Neural-network predictions for real and hypothetical materials (not calculations):

ML-DFT-r2SCAN run on MgPd9Cu2 intermetallic in P4/mmm, no. 123 finished: R at λ = 450 nm = 61.4 %
ML-DFT-r2SCAN run on Ti3Re2Sn intermetallic in P4/mmm, no. 123 finished: density of electronic states at εF = 0.386 per eV per atom